Estimates, from a fitted model

For each compound: ML-estimated volume per atom [Å³]; ML-estimated linear thermal expansion coefficient [10⁻⁶/K]; ML-estimated heat of formation [eV/atom]; ML-estimated Young modulus [GPa]
B20Cl4GaLi16O8Se8 is 14.42 17.6 -1.25 62
Dy2W3H2S2O17 is 12.58 11.5 -2.22 77
Cu0.85Co0.15OHCl is 13.17 15.4 -0.95 45.1
Na2Ho2B2WO10 is 11.82 10.2 -2.89 112
CsSm2Ag3Bi2Se8 is 27.5 15.1 -0.95 51
BaBi2C2O8 is 13.87 18.0 -1.81 75
Na5WAsO7 is 13.05 24.3 -2.05 70
Rb4BaTi2O7 (P-1) is 19.50 19.3 -2.71 51